Q: What does ML-HSE give for NaNdTiO4 [P4/nmm] (remark: 4f levels left out)?
A: The estimated direct gap E$_{g}$,dir with spin-orbit coupling included is 4.31 eV.

Task: estimate the ML-HSE result for CaSrLi$_{2}$Br$_{6}$ [R3, no. 146].
Answer: estimated direct gap E$_{g}$,dir with spin-orbit coupling included 5.91 eV

Q: What does ML-HSE give for Sr$_{3}$NaSbO$_{6}$ [R$\bar{3}$c, no. 167]?
A: The estimated direct gap E$_{g}$,dir with spin-orbit coupling included is 4.99 eV.

Q: What does ML-r²SCAN give for MgFr$_{2}$F$_{4}$ [I4/mmm, no. 139]?
A: The estimated direct gap E$_{g}$,dir with spin-orbit coupling included is 6.37 eV.

Q: What does ML-r²SCAN+rVV10 give for CsH$_{2}$IBr$_{8}$ [P$\bar{1}$, no. 2]?
A: The estimated direct gap E$_{g}$,dir with spin-orbit coupling included is 1.92 eV.

Task: estimate the ML-r²SCAN+rVV10 result for Ba2CaSb2 [Pnma].
Answer: estimated direct gap E$_{g}$,dir with spin-orbit coupling included 1.20 eV

Q: What does ML-HSE give for Hf$_{2}$Dy$_{2}$O$_{5}$Te$_{2}$ [I4/mmm, no. 139] (remark: 4f levels left out)?
A: The estimated direct gap E$_{g}$,dir with spin-orbit coupling included is 1.67 eV.

Q: What does ML-r²SCAN give for Bi$_{2}$Be$_{3}$TeO$_{9}$ [P$\bar{3}$c1, no. 165]?
A: The estimated direct gap E$_{g}$,dir with spin-orbit coupling included is 2.92 eV.

Q: What does ML-HSE give for SnLuF$_{5}$ [Cc, no. 9]?
A: The estimated direct gap E$_{g}$,dir with spin-orbit coupling included is 5.10 eV.

Q: What does ML-r²SCAN+rVV10 give for Tl$_{2}$NaRb$_{3}$Cl$_{6}$ [C2/m, no. 12]?
A: The estimated direct gap E$_{g}$,dir with spin-orbit coupling included is 4.06 eV.

Task: estimate the ML-r²SCAN result for BiMgO$_{5}$Sb [P$\bar{1}$, no. 2].
Answer: estimated direct gap E$_{g}$,dir with spin-orbit coupling included 3.34 eV

Task: estimate the ML-HSE result for Ga$_{4}$Ag$_{11}$As$_{4}$I$_{16}$ [C2/m, no. 12].
Answer: estimated direct gap E$_{g}$,dir with spin-orbit coupling included 0.94 eV

Q: What does ML-HSE give for AlGaMgSiN$_{4}$ [Pc, no. 7]?
A: The estimated direct gap E$_{g}$,dir with spin-orbit coupling included is 5.07 eV.

Task: estimate the ML-r²SCAN+rVV10 result for K$_{2}$Sb$_{2}$SeS$_{3}$ [P1, no. 1].
Answer: estimated direct gap E$_{g}$,dir with spin-orbit coupling included 1.61 eV

Q: What does ML-HSE give for CaAlNaF$_{6}$ [P4$_{2}$nm, no. 102]?
A: The estimated direct gap E$_{g}$,dir with spin-orbit coupling included is 9.07 eV.

Q: What does ML-HSE give for C$_{19}$H$_{12}$BrN [P$\bar{1}$, no. 2]?
A: The estimated direct gap E$_{g}$,dir with spin-orbit coupling included is 3.12 eV.

Task: estimate the ML-HSE result for Hg$_{3}$SCl$_{4}$ [Cm, no. 8].
Answer: estimated direct gap E$_{g}$,dir with spin-orbit coupling included 3.13 eV

Task: estimate the ML-r²SCAN+rVV10 result for TiCsPS$_{5}$ [P4bm, no. 100].
Answer: estimated direct gap E$_{g}$,dir with spin-orbit coupling included 1.51 eV

Q: What does ML-HSE give for Sb$_{2}$Sn$_{3}$Te$_{2}$S$_{4}$ [R$\bar{3}$m, no. 166]?
A: The estimated direct gap E$_{g}$,dir with spin-orbit coupling included is 0.20 eV.

Task: estimate the ML-GW (G0W0 from HSE06) result for SnGaSr$_{2}$N [P2$_{1}$/m, no. 11].
Answer: estimated direct gap E$_{g}$,dir with spin-orbit coupling included 1.17 eV

Q: What does ML-r²SCAN give for SmNbO4 [P21/c] (remark: 4f levels left out)?
A: The estimated direct gap E$_{g}$,dir with spin-orbit coupling included is 3.63 eV.

Q: What does ML-r²SCAN+rVV10 give for TaIn$_{2}$RbCl$_{8}$ [P2/m, no. 10]?
A: The estimated direct gap E$_{g}$,dir with spin-orbit coupling included is 0.65 eV.

Q: What does ML-r²SCAN+rVV10 give for PaBa$_{2}$Rb$_{3}$Se$_{6}$ [C2/m, no. 12]?
A: The estimated direct gap E$_{g}$,dir with spin-orbit coupling included is 1.84 eV.

Task: estimate the ML-GW (G0W0 from r²SCAN) result for CaAl$_{2}$P$_{4}$O$_{14}$ [P$\bar{1}$, no. 2].
Answer: estimated direct gap E$_{g}$,dir with spin-orbit coupling included 9.07 eV

Task: estimate the ML-HSE result for SnBiSbO$_{6}$ [P$\bar{3}$1c, no. 163].
Answer: estimated direct gap E$_{g}$,dir with spin-orbit coupling included 3.24 eV

Q: What does ML-r²SCAN give for W$_{2}$HoNaO$_{8}$ [C2/c, no. 15] (remark: 4f levels left out)?
A: The estimated direct gap E$_{g}$,dir with spin-orbit coupling included is 4.09 eV.

Q: What does ML-r²SCAN+rVV10 give for GaInZnTe$_{2}$Se$_{2}$ [P1, no. 1]?
A: The estimated direct gap E$_{g}$,dir with spin-orbit coupling included is 1.34 eV.

Q: What does ML-GW (G0W0 from r²SCAN) give for FeK$_{4}$Te$_{3}$ [P$\bar{6}$m2, no. 187]?
A: The estimated direct gap E$_{g}$,dir with spin-orbit coupling included is 2.10 eV.

Task: estimate the ML-r²SCAN+rVV10 result for HgNbSe$_{2}$BrO [Imm2, no. 44].
Answer: estimated direct gap E$_{g}$,dir with spin-orbit coupling included 1.16 eV

Q: What does ML-r²SCAN+rVV10 give for BiCaS$_{2}$F [P4/nmm, no. 129]?
A: The estimated direct gap E$_{g}$,dir with spin-orbit coupling included is 0.42 eV.

Q: What does ML-HSE give for SrP$_{2}$ [P4$_{3}$2$_{1}$2, no. 96]?
A: The estimated direct gap E$_{g}$,dir with spin-orbit coupling included is 1.78 eV.

Q: What does ML-HSE give for Al$_{2}$SbP [I$\bar{4}$2d, no. 122]?
A: The estimated direct gap E$_{g}$,dir with spin-orbit coupling included is 1.72 eV.